Machine-learning estimates, not calculations

* YOF, Pd(i)^+1, rhombohedral: ML-predicted HSE06 energy barrier for diffusion (excluding formation) 1.65 eV
* GeO2 (P42/mnm), diffusing Sr interstitials in charge state +2, rutile: ML-predicted r2SCAN migration barrier 0.77 eV
* HfO2 (Pca21), W interstitial carrying total charge +4, polar orthorhombic: surrogate r2SCAN migration barrier 2.76 eV
* AlAs (F-43m), Be in interstitial configuration in charge state +2, zinc-blende: surrogate r2SCAN activation energy for migration 0.49 eV
* CdTe, Sb on interstitial sites with charge +1, zinc-blende: estimated r2SCAN migration energy 0.67 eV
* GaP (F-43m), As on interstitial sites with charge +3, zinc-blende: ML-estimated r2SCAN migration barrier 1.48 eV
* WS2 (P63/mmc), interstitial Sn atom with charge +2, bulk 2H: ML-predicted r2SCAN hopping barrier for long-range diffusion 1.46 eV
* tetragonal ZrO2, Cl_O + V_O complex carrying total charge +1: ML-r2SCAN energy barrier for diffusion (excluding formation) 2.51 eV
* GaSb, Si_i(0), zinc-blende: ML-estimated HSE06 long-range migration barrier 0.63 eV
* GaN (P63mc), W_Ga-V_Ga pair in charge state 0, wurtzite: ML-predicted HSE06 migration barrier 3 eV
* Ge (Fd-3m), O_Ge + V_Ge complex in charge state -1, diamond-cubic: ML-predicted r2SCAN migration barrier 1.26 eV
* SiC (P63mc), +1 state of vacancy-assisted Nb on Si sites (with V_Si), 4H: ML-predicted HSE06 migration barrier 5.96 eV
* Al2O3 (R-3c), interstitial Nb atoms [+5], corundum: ML-HSE06 migration barrier 4.69 eV
* BeO (P63mc), Ti migration by the vacancy mechanism, wurtzite, on Be's site, paired with a vacancy of Be, charge -2: ML-predicted HSE06 migration barrier 2.28 eV
* Ga2O3 (C2/m), interstitial P atom with charge -1, β-phase: ML-predicted r2SCAN energy barrier for diffusion (excluding formation) 0.99 eV
* LiTaO3 (R3c), interstitial As diffusion, rhombohedral, charge -1: ML-predicted r2SCAN kinetic barrier to long-range diffusion 0.73 eV